Surrogate-model predictions

Ta2C(0001)/CoSn(20-21) by ML-r2SCAN+rVV10 → work of separation 4.09 J/m2
HfMo2(100)/Nb3Pt(100) by ML-r2SCAN+rVV10 → work of separation 6.06 J/m2
IrGe(101)/InP(111)B by ML-r2SCAN+rVV10 (remark: this method failed a lab check: work of separation) → work of separation 2.2 J/m2
Fe(111)/PtSi(100) by ML-r2SCAN+rVV10 → work of separation 4.3 J/m2
Im-3m K(110) on Fd-3m LuRh2(100) by ML-r2SCAN+rVV10 → work of separation 1.27 J/m2
YSi(001)/hexagonal MoS2(0001) by ML-r2SCAN+rVV10 (remark: this method failed a lab check: work of separation) → work of separation 0.91 J/m2
P63/mmc VP(10-10) on I4/mcm SrS2(100) by ML-r2SCAN+rVV10 (remark: this method failed a lab check: work of separation) → work of separation 0.89 J/m2
CoSn2(100)/LaRu2(111) by ML-r2SCAN+rVV10 → work of separation 2.52 J/m2
P4/mmm CuAu(101) on Pmn21 Te2SO7(110) by ML-r2SCAN+rVV10 (remark: this method failed a lab check: work of separation) → work of separation 0.68 J/m2
SrMg2N2(0001)/ZnO(10-10) by ML-r2SCAN+rVV10 → work of separation 1.68 J/m2
Ni3C(11-23)/LuNbO4(010) by ML-r2SCAN+rVV10 (remark: this method failed a lab check: work of separation) → work of separation 1.04 J/m2
Pm-3m HfRu(100) on C2/m CoGe(110) by ML-r2SCAN+rVV10 → work of separation 4.31 J/m2
NiGe(001)/Rb2TeCl6(100) by ML-r2SCAN+rVV10 (remark: this method failed a lab check: work of separation) → work of separation 0.28 J/m2
Nb(100)/Hf(10-11) by ML-r2SCAN+rVV10 → work of separation 4.08 J/m2
P63/mmc AuSn(0001) on Pm-3n Nb3Au(100) by ML-r2SCAN+rVV10 → work of separation 3.37 J/m2
SrSn(010)/Ba3P14(010) by ML-r2SCAN+rVV10 (remark: this method failed a lab check: work of separation) → work of separation 0.59 J/m2
V3Sn(100)/MgTe(11-20) by ML-r2SCAN+rVV10 (remark: this method failed a lab check: work of separation) → work of separation 1.37 J/m2
R-3m Ti5Al2C3(0001) on R-3m CsICl2(01-12) by ML-r2SCAN+rVV10 (remark: this method failed a lab check: work of separation) → work of separation 3.17 J/m2
GaSb(100)/LaCuO2(01-12) by ML-r2SCAN+rVV10 → work of separation 0.81 J/m2
YGe3(001)/Ni3Sn4(001) by ML-r2SCAN+rVV10 → work of separation 1.76 J/m2
Li(110)/TaB(111) by ML-r2SCAN+rVV10 (remark: this method has passed no lab check, and failed one on pairs that react) → work of separation 2.28 J/m2
K(110)/PbF2(111) by ML-r2SCAN+rVV10 (remark: this method failed a lab check: a work of adhesion's change between two substrates) → work of separation 0.59 J/m2
P4/nmm PbClF(001) on Pm-3m ScF3(100) by ML-r2SCAN+rVV10 → work of separation 0.47 J/m2
SrHg(100)/Zr5Si3(10-10) by ML-r2SCAN+rVV10 → work of separation 2.2 J/m2
Pm-3m BaNbO3(110) on Pnma CaZrO3(100) by ML-r2SCAN+rVV10 (remark: this method failed a lab check: work of separation) → work of separation 2.97 J/m2
I41/amd Sn(110) on P-6m2 WC(10-10) by ML-r2SCAN+rVV10 → work of separation 2.18 J/m2
P4/nmm ThOS(001) on Fm-3m Rb2S(111) by ML-r2SCAN+rVV10 → work of separation 0.23 J/m2
Ba(110)/Pd2Si(10−11) by ML-r2SCAN+rVV10 (remark: this method has passed no lab check, and failed one on pairs that react) → work of separation 2.24 J/m2
Nb5B6(010)/Nb(110) by ML-r2SCAN+rVV10 → work of separation 4.32 J/m2
Li2PdO2(011)/Ba3V2O8(0001) by ML-r2SCAN+rVV10 → work of separation 1.04 J/m2
RhTe(10-10)/cubic GeTe(110) by ML-r2SCAN+rVV10 (remark: this method failed a lab check: work of separation) → work of separation 0.85 J/m2
δ-NbN(100)/TmOI(001) by ML-r2SCAN+rVV10 (remark: this method failed a lab check: work of separation) → work of separation 0.61 J/m2